## monoclinic N<sub>15</sub>H<sub>17</sub>ClO in P2<sub>1</sub>, monoclinic
ML-r²SCAN+rVV10 results
electron effective mass: 17.8 m_0

## cubic AuVTc<sub>2</sub> in Fm-3m, cubic
ML-DFT-r2SCAN results
ρ(300 K): 25.3 μΩ cm